- BaZnSrF6 (P312): ML-r2SCAN+U shifted to the HSE06 gap optical absorption coefficient for vertical transitions at a wavelength of 589 nm 0 per μm
- SmBr2F (R3m): ML-r²SCAN (remark: 4f levels left out) estimated SOC-corrected band gap 4.0 eV